In place of calculations or measurements, all entries below give a machine-learned model's estimate of what the named method would yield. Some random noise has been added.

For the segregation energy per dopant atom of Te on the Si sublattice at the Zr2Cu/Si(111) interface (remark: an idealized interface), ML-predicted r2SCAN yields about -1.8 eV.
Density functional theory with ML-predicted r2SCAN puts the interface segregation energy (referenced to the dopant inside the semiconductor, negative if the best interface site attracts it) for Te at a site normally held by Si located at the Si(001)/TiRh3 boundary (remark: an idealized interface) at -2.0 eV.
As for a single C atom replacing Si where Ni meets Si(001) (remark: an idealized interface), the interfacial segregation energy with ML-predicted r2SCAN comes out at about -0.76 eV.
For an interstitial Cl atom at the interface of Na (bcc) on Si(001) (remark: an idealized interface), the ML-predicted r2SCAN interfacial segregation energy (energy at the preferred interface site, taking the semiconductor interior as zero) is -6.3 eV.
Question: For substitutional Mg at the interface of Ni2Ge on Si(110) (remark: an idealized interface), what is the dopant segregation energy in ML-predicted r2SCAN? Answer: -2.9 eV.
Q: What is the ML-predicted r2SCAN interface segregation energy (lowest-energy interface site minus semiconductor bulk site) for an interstitial C atom sitting between the Pb (fcc) film and the Si(001) surface (remark: an idealized interface)? A: -2.0 eV.
System: B occupying one Ge site sitting between the Zr5Ge3 (Mn5Si3 type) film and the Ge(111) surface (remark: an idealized interface); functional: ML-predicted r2SCAN; segregation energy (dopant energy at the best interface site minus that inside the semiconductor): -0.5 eV.
